Machine-learning estimates, not calculations

P4/mbm V3B2(100) on R-3m Pt2Te3(0001) by estimated r2SCAN+rVV10 => work of separation 1.93 J/m²
I-4 Zr3Te(100) on Fm-3m HfN(100) by estimated r2SCAN+rVV10 => work of separation 2.19 J/m²
Sc3InN (100)/Ba4As2O (001) by estimated r2SCAN+rVV10 (remark: this method failed a lab check: work of separation) => work of separation 1.1 J/m²
IrGe4 (0001)/Cu3Sn (021) by estimated r2SCAN+rVV10 => work of separation 1.99 J/m²
monoclinic MoO2 (010)/Pd3Sn (100) by estimated r2SCAN+rVV10 => work of separation 1.35 J/m²
Li (110)/α-MoB-structured WB (110) interface by estimated r2SCAN+rVV10 (remark: this method has passed no lab check, and failed one on pairs that react) => work of separation 2.47 J/m²
CoSi2 (110)/NaCl (110) by estimated r2SCAN+rVV10 (remark: this method failed a lab check: work of separation) => work of separation 0.59 J/m²
Nb3Sn (100)/Hf5Ge3 (10-10) by estimated r2SCAN+rVV10 => work of separation 3.74 J/m²
Ag3Sn (001)/ZrSi2 (001) by estimated r2SCAN+rVV10 => work of separation 1.7 J/m²
Nb2B3 (010)/cubic GaN (110) by estimated r2SCAN+rVV10 (remark: this method failed a lab check: work of separation) => work of separation 3.44 J/m²
Ag2F (01-11)/ZnCl2 (100) by estimated r2SCAN+rVV10 (remark: this method failed a lab check: work of separation) => work of separation 0.85 J/m²
Ti2GaN (0001)/BaPdS2 (010) by estimated r2SCAN+rVV10 (remark: this method failed a lab check: work of separation) => work of separation 3.15 J/m²
Fm-3m HfN(100) on P63/mmc Re(10-11) by estimated r2SCAN+rVV10 => work of separation 3.52 J/m²
FeRh (100)/CuInO2 (11-20) by estimated r2SCAN+rVV10 (remark: this method failed a lab check: work of separation) => work of separation 2.45 J/m²
R-3m RbSmO2(0001) on P63mc AlN(0001)B by estimated r2SCAN+rVV10 => work of separation 0.9 J/m²
PrHg (111)/NbIr3 (100) by estimated r2SCAN+rVV10 => work of separation 3.74 J/m²
Hf (10-11)/Hf5Ge3 (10-10) by estimated r2SCAN+rVV10 => work of separation 3.87 J/m²
I4/mmm Ba2ZnN2(101) on R-3m TlSbTe2(01-12) by estimated r2SCAN+rVV10 => work of separation 0.43 J/m²
TiAlN2 (001) [rock salt (100)]/Rb2TeCl6 (111) by estimated r2SCAN+rVV10 (remark: this method failed a lab check: work of separation) => work of separation 1.28 J/m²
Pt3Sn (111)/rock salt-structured TaC (001) interface by estimated r2SCAN+rVV10 (remark: this method has passed no lab check, and failed one on pairs that react) => work of separation 2.52 J/m²
Pm-3m CuAu3(100) on Pm-3m MgAu(111) by estimated r2SCAN+rVV10 => work of separation 2.68 J/m²
Hf2Si (101)/YbPd (110) by estimated r2SCAN+rVV10 => work of separation 2.63 J/m²
HfSi2 (001)/PbO (100) by estimated r2SCAN+rVV10 (remark: this method failed a lab check: work of separation) => work of separation 0.51 J/m²
CoAl (110)/In2O3 (11−20) (corundum type) interface by estimated r2SCAN+rVV10 (remark: this method failed a lab check: a work of adhesion's change between two substrates) => work of separation 2.19 J/m²